ML-r2SCAN+rVV10 gives a film of Ni(111) on AlF3(01−12) (remark: this method failed a lab check) an ideal work of separation (W_sep) of 0.44 J/m2.
ML-r2SCAN+rVV10 predicts that a film of Re(0001) on LiGaO2(010) (remark: this method failed a lab check) has an ideal work of separation (W_sep) of 1.71 J/m2.
ML-r2SCAN+rVV10 predicts that Ba(110) on VC(001) (rock salt structure) (remark: this method failed a lab check) has an ideal work of separation (W_sep) of 1.54 J/m2.
ML-r2SCAN+rVV10 predicts that a film of CoAl(110) on rutile-structured TiO2(100) (remark: this method failed a lab check) has an ideal work of separation (W_sep) of 1.11 J/m2.
ML-r2SCAN+rVV10 gives a film of Au(111) on BaO-terminated BaTiO3(001) (remark: this method failed a lab check) an ideal work of separation (W_sep) of 0.70 J/m2.
ML-r2SCAN+rVV10 predicts that a film of CuPd(110) on Ta2C(01−12) (remark: this method failed a lab check) has an ideal work of separation (W_sep) of 3.88 J/m2.
ML-r2SCAN+rVV10 predicts that a film of Cr(110) on Si-terminated Mo3Si(110) (remark: this method failed a lab check) has an ideal work of separation (W_sep) of 4.05 J/m2.
ML-r2SCAN+rVV10 gives a film of Na(110) on CaO(001) (remark: this method failed a lab check) an ideal work of separation (W_sep) of 0.33 J/m2.
ML-r2SCAN+rVV10 gives a film of Re(0001) on B-terminated NbB2(0001) (remark: this method failed a lab check) an ideal work of separation (W_sep) of 5.01 J/m2.
ML-r2SCAN+rVV10 gives a film of Ti(0001) on Y2Si2O7(111) (remark: this method failed a lab check) an ideal work of separation (W_sep) of 2.06 J/m2.
ML-r2SCAN+rVV10 gives a film of Ru(0001) on CaMoO4(112) (remark: this method failed a lab check) an ideal work of separation (W_sep) of 1.07 J/m2.
ML-r2SCAN+rVV10 gives a film of Au(001) on WSi2(001) (remark: this method failed a lab check) an ideal work of separation (W_sep) of 2.84 J/m2.